Values estimated by a neural network for real and hypothetical materials (not first-principles results):

| compound | space group | system | functional | remark | result |
|---|---|---|---|---|---|
| monoclinic InAg2La2 | P2/c | - | ML-r2SCAN meta-GGA | - | Drude plasma energy ħΩ_p 2.56 eV |
| amorphous Be2Y2O5 on GaN | - | - | ML-r²SCAN with hybrid band edges | a learned potential made the glass; this method failed a lab check | electron barrier height 1.93 eV |
| amorphous Mo45Si36Y15La4 oxynitride with 40% N | - | - | ML-r2SCAN meta-GGA | a learned potential made the glass | energy of formation -2.12 eV/atom |
| CaLaY14 | Amm2 | - | ML-r2SCAN meta-GGA | - | estimated E_gap 0.00 eV |
| monoclinic Gd3SbO3 | C2/m | vacancy on the O sublattice (V_O) | ML-HSE06 hybrid DFT | further charges may be stable | ε(0/1+) − Ev 0.36 eV |
| monoclinic C6H8O2N3Cl | P2_1/c | - | ML-r²SCANh | without LO-TO splitting | ω_max(Γ) 3330 cm⁻¹ |
| orthorhombic FeTh4C3 (102) | Amm2 | - | ML-r2SCAN meta-GGA | - | workfunction 2.76 eV |
| a-(SrO)0.51(HfO2)0.39(SiO2)0.1 | - | - | ML-r²SCAN+rVV10 | a learned potential made the glass | dens. 6.05 g/cm3 |
| lithium formate monohydrate (CH3LiO3) | - | - | ML-r²SCAN+rVV10 | - | mh* 11.6 m₀ |
| amorphous Ta60Si22La18 oxide | - | - | ML-r2SCAN meta-GGA | a learned potential made the glass | estimated Eg (with band tails) 3.83 eV |
| tetragonal Mg2TeSe | I-42d | Te antisite on the Se site (Te_Se), in the growth regime where the defect forms most readily | ML-r²SCAN+rVV10 with HSE06 band edges | further charges may be stable | defect formation energy with EF halfway between the VBM and CBM -0.01 eV |
| C17H14BrNO4 | P-1 | - | ML-r²SCAN+rVV10 | - | mh* 9.6 m₀ |
| LaInO3/BiYO3 on PrScO3(001) | - | - | an ML model of a dielectric-dependent hybrid + spin-orbit coupling | this method failed a lab check | electron barrier from LaInO3 into BiYO3 -0.40 eV |
| film of Y3Ga on a-ZrO2 | - | - | ML-r2SCAN meta-GGA | a learned potential made the glass; this method failed a lab check | EWF 3.56 eV |
| PdSn3O8 | Pmn21 | - | ML-r2SCAN meta-GGA | - | r2SCAN-BTE orientationally averaged lattice thermal conductivity at room temperature in the isotopically pure limit 30.9 W/m-K |
| monoclinic Fe8Nb5Sc2Si5 | C2/m | one scandium and one iron atom with their lattice sites swapped, charge: 0 | ML-r2SCAN meta-GGA | - | site-exchange energy for two neighboring atoms 1.94 eV |
| InP1−xSbx (x = 0.0625)/InxAl1−xAs (x = 0.4375) interface, (001) orientation, at the in-plane lattice constant of InP | - | - | ML-HSE06 + spin-orbit coupling | this method failed a lab check | hole barrier from InP0.9375Sb0.0625 into In0.4375Al0.5625As 0.03 eV |
| Zr2Ag | Pnma | (001) surface | ML-r2SCAN meta-GGA | - | surface energy γ 1.62 J/m² |
| monoclinic Mg3K2S4 (001) | P2/c | - | ML-r²SCAN+rVV10 | - | VBM depth below vacuum 4.58 eV |
| orthorhombic Bi2RhMn | Pmc2_1 | - | ML-r2SCAN meta-GGA | - | bulk modulus 69 GPa |
| a-W14.2Al9.4Ga7.9O68.5 | - | - | ML-r²SCAN+rVV10 | a learned potential made the glass | tensile modulus 55 GPa |
| Ge/Al0.3125Ga0.6875As0.5P0.5 interface, (001) orientation, at the in-plane lattice constant of GaAs0.125P0.875 | - | - | ML-HSE06 + spin-orbit coupling | this method failed a lab check | electron barrier from Ge into Al0.3125Ga0.6875As0.5P0.5 0.07 eV |
| a-P6Se94 | - | - | ML-r²SCAN+rVV10 | a learned potential made the glass | formation energy E_f 0.09 eV/atom |
| β-Al0.75Ga1.25O3/β-Al1.25Ga0.75O3 on β-Al1.25Ga0.75O3(010) | - | - | an ML model of a dielectric-dependent hybrid + spin-orbit coupling | this method failed a lab check | electron barrier from β-Al0.75Ga1.25O3 into β-Al1.25Ga0.75O3 0.55 eV |